Approximate values: calculated results with some random noise added.

This section concerns the vacancy-La pair (V_Sr–La_Sr) in tetragonal strontium titanate (I4/mcm, No. 140) (remark: sensitive to the host's soft mode; the perfect host can distort, which the reference lacks), whose metastable acceptor ionization energy (-/0) in approximate HSE06 is about 0.2 eV.
For reference, the approximate r²SCAN (4-/3-) charge transition level above the VBM for the O-vacancy pair (Oᵢ–V_Si) in β-silicon nitride (remark: v_Si–O_i(-4) may not be converged; v_Si–O_i can rearrange into a lower defect) is 2.91 eV.
The entry for the C-B pair (Cᵢ–B_C) in 4H-silicon carbide (P6₃mc, No. 186) records the approximate HSE06 E_bind for n-type limit, EF = Ec (energy released on pairing) as about -0.44 eV.
With exchange and correlation described by approximate HSE06, the E_bind for Fermi level at the host's own trapped hole's level (energy released on pairing) for the Sr-Si pair (Sr_Hf–Si_Hf) in HZO (Pc, No. 7, an ordered alloy) (remark: the host may rearrange around Si_Hf–Sr_Hf(0); the host may rearrange around Sr_Hf(+2)) is about 0.49 eV.
For a system consisting of substitutional Si on the Ga site at the InAs/GaSb(001) interface (1.33×10¹⁴ per cm²), the approximate HSE06 segregation energy E_seg from the GaSb interior is -0.02 eV.
Property: valence band lineup (first layer measured from the second layer); system: the Ga₀.₄₃₇₅Al₀.₅₆₂₅N–Ga₀.₉₃₇₅Al₀.₀₆₂₅N heterointerface, (0001) orientation, at the in-plane lattice constant of AlN (remark: this method failed a lab check: barrier for holes); approximate HSE06 with spin–orbit coupling value: -0.40 eV.
Estimated (2-/-) charge transition level above the VBM for the Zr-C pair (Zr_Al–C_O) in alpha-alumina (R3̄c, No. 167) (remark: C_O–Zr_Al(-2) is lower with its parts further apart; C_O–Zr_Al(-2) has rearranged away from the named sites; the host may rearrange around C_O–Zr_Al(-2)) (approximate PBE0): about 7.71 eV.
Entry for a (112̄2) grain boundary in ruthenium doped interstitially with carbon at position 1: approximate r²SCAN average segregation energy per defect = -1.08 eV.
With approximate r²SCAN, the segregation energy E_seg from the In₀.₂₅Ga₀.₇₅As interior for Se in place of As at the interface of In0.25Ga0.75As on GaAs(001) (0.78×10¹⁴ per cm²) is about 0.04 eV.
When Fe migration by the interstitial mechanism in Si2N2O (Cmc21, orthorhombic, charge +2, unpaired electrons: 4) is treated with approximate r²SCAN, the [0 0 1] migration barrier is 0.5 eV.
